Surrogate-model predictions

- wurtzite GaN, La on the Ga site paired with Zn on the Ga site: ML-predicted HSE06 neutral binding energy 0.56 eV
- HfO2 (Pca21), F on O's site next to Nb on Hf's site: surrogate HSE06 binding energy, neutral complex from neutral partners 1.42 eV